Crystal, Symmetry, Case, Theory, Remark, Result
tin(100) on top of hexagonal boron nitride (0001), -, -, ML-r²SCAN+rVV10 with HSE06 band edges, this method failed a lab check, electron barrier 2.74 eV
I-42d AgGaTe2(103) on P42/mnm Ti2N(110), -, -, ML-r²SCAN+rVV10, this method failed a lab check, work of separation 3.04 J/m²
LiInTeSe, "I2₁2₁2₁, No. 24", -, ML-r²SCAN+rVV10, -, bulk modulus 30.5 GPa
ScCoO₃, "Pbca, No. 61", -, ML-HSE06, -, estimated band gap 3.58 eV
Ba₃SnP₃, "P2₁/c, No. 14", Zn dopant on a P site, ML-HSE06, further charges may be stable, transition level above valence band (+1/0) 0.52 eV
Ti₂CuSn, "P4/mmm, No. 123", (201) facet, ML-r²SCAN+rVV10, -, work function 4.20 eV
amorphous Zr56Al19Ta15Hf10 oxide, -, -, ML-r2SCAN, a learned potential made the glass, static dielectric constant 19.9
amorphous Zn69Sb31 oxide, -, -, ML-r²SCAN+rVV10, a learned potential made the glass, Young's modulus 94 GPa
digallium triselenide (Ga₂Se₃), "Cc, No. 9", P dopant on a Se site, "an ML model of the study of a defect (r²SCAN, against HSE06's band edges)", further charges may be stable, "defect's formation energy in mid-gap, under the growth that favours it 0.57 eV"
LuCdAsSe, "P6₃mc, No. 186", at 300 K, ML-r²SCAN+rVV10, -, isotopically pure lattice thermal conductivity 2.90 W/(m K)
YTiAs, P4/nmm, -, ML-r2SCAN, -, shear modulus 65 GPa
Hf₂NiAl₃, "R3̄m, No. 166", (011̄2) facet, ML-r2SCAN, -, work function 4.01 eV
"La-Si-O-N glass (cation ratio La:Si = 88:12, N/(N+O) = 0.41)", -, -, ML-r²SCAN+rVV10, a learned potential made the glass, Young's modulus 75 GPa
SiAlCaOx glass (Si:Al:Ca = 77:11:12), -, -, ML-r²SCAN with HSE06's shift, a learned potential made the glass; this method failed a lab check, estimated Tauc gap 7.01 eV
Cd₂CoGeTe₆Mo₂S₂, "C2/m, No. 12", -, ML-r2SCAN, -, hole mass 1.07 m_e
EuPtAs, I41md, (001) surface, ML-r2SCAN, -, work function 2.68 eV